# Predictions of a model fitted to DFT for possibly hypothetical materials

ML-r²SCAN+rVV10 shifted to the HSE06 gap predicts that Ba4Bi2O (space group No. 11) has a direct absorption at 589 nm of 24.8 per μm.